None of the values below was calculated or measured; each is a machine-learned estimate of what the named method would yield. Some random noise has been added.

Turning to an As–Fe defect pair (As_Ge–Fe_Ge) in α-Ge, the ML-predicted HSE06 association energy for neutral defects (> 0 is attractive) amounts to about 1.3 eV.
The ML-predicted HSE06 sequential binding energy (energy with which the preformed neutral cluster holds one further neutral interstitial) for Au at an interstitial site bound to a monovacancy with four P substituted in its first shell in diamond cubic silicon (No. 227) is 4.2 eV.
If ML-predicted HSE06 is used for a vacant site bordered by two Zn and two S in substitutional positions in diamond-cubic Ge (Fd-3m), the resulting total binding energy (fully separated minus clustered, neutral charge states throughout) is 6.4 eV.
For a substitutional gold dopant paired with a substitutional copper dopant in diamond cubic silicon, we find the ML-predicted HSE06 pairing energy (> 0 is attractive) for neutral defects to be 0.7 eV.
The binding energy of the complex for neutral pair from neutral constituents (isolated defects minus complex) for the (O_i–P_Si) defect complex in zinc blende SiGe (ordered arrangement of the alloy atoms), according to ML-predicted HSE06, is about 0.7 eV.
The value we adopt for the ML-predicted HSE06 pair binding energy (energy released on pairing) for neutral defects of the Nb–W complex (Nb_Ge–W_Ge) in α-germanium is 1.8 eV.
If ML-predicted HSE06 is used for the Ta–Zr complex ($\mathrm{Ta_{i}}$–$\mathrm{Zr_{Ge}}$) in germanium, the resulting binding energy for neutral defects (energy released on pairing) is 2.17 eV.
ML-predicted HSE06 puts the binding energy (neutral pair from neutral constituents, positive = bound) for the C_Si–B_Si complex in zinc blende Si0.5Ge0.5 (F-43m, alloy with ordered site occupancy) at -0.2 eV.
